Estimates, from a fitted model

# ML-estimated melting point [K]; ML-estimated bulk modulus K [gigapascals]
W$_3$Se$_2$O$_8$, 1113 54
Ba$_2$H$_3$Cl, 1134 30.9
KSi3P4N11, 1564 134
TbSb$_3$, 1258 56
PrPt$_3$, 2093 165
Gd$_2$GePbBr$_4$, 1063 31.8
NiAu2, 1302 174
RhGdS$_4$, 1527 90
Sm$_6$Se$_8$O$_{49}$, 666 30.5
Cs6La3BBr18, 918 13.7
Sr4Mn3S10, 1277 49.4
TlAlS$_3$, 924 23.4
TbRb3F6, 1274 31.6
Zn$_2$S, 1116 57
TaAl2, 1994 152
Cs$_3$HfF$_7$, 1068 24.8
Li$_3$ZrTa$_2$Pt$_3$, 1616 146
Zr$_{11}$Ga$_{10}$, 1900 114